Machine-learning estimates, not calculations

We ran ML-HSE06 on Sn on Hf's site next to interstitial vanadium (V, which isn't a vacancy) in monoclinic HfO2 in P21/c (remark: shallow levels aren't counted) and found that its double acceptor level (2-/1-) above E$_{v}$ is 4.71 eV.
When the complex formed by vanadium in an interstitial position and Be substituting for Si in alpha-quartz SiO$_{2}$ in P3$_{2}$21 is calculated with ML-predicted HSE06 (remark: shallow levels aren't counted), the acceptor level (1-/0) above E$_{v}$ is 4.19 eV.
When the $\mathrm{W_{Zr}}$-$\mathrm{Mo_{Zr}}$ associate in monoclinic ZrO$_{2}$ in P2$_{1}$/c is calculated with surrogate HSE06 (remark: shallow levels aren't counted), the donor level (0/1+) above E$_{v}$ is 3.55 eV.
When the $\mathrm{Ti_{Ga}}$-$\mathrm{Mn_{Ga}}$ associate in GaN is calculated with ML-predicted HSE06 (remark: shallow levels aren't counted), the double donor level (1+/2+) above E$_{v}$ is 0.38 eV.
When the $\mathrm{S_{O}}$-$\mathrm{Ga_{O}}$ associate in corundum (Al$_{2}$O$_{3}$) is calculated with ML-estimated HSE06 (remark: shallow levels aren't counted), the transition level (1+/3+) above E$_{v}$ is 2.82 eV.
When the $\mathrm{v_{Hf}}$-$\mathrm{Mg_{Hf}}$ associate in HfSiO$_{4}$ in I4$_{1}$/amd is calculated with ML-estimated HSE06 (remark: shallow levels aren't counted), the transition level (6-/4-) above E$_{v}$ is 2.81 eV.
When the $\mathrm{Re_{Ga}}$-$\mathrm{Fe_{Ga}}$ associate in monoclinic Ga$_{2}$O$_{3}$ is calculated with ML-HSE06 (remark: shallow levels aren't counted), the donor level (0/1+) above E$_{v}$ is 3.38 eV.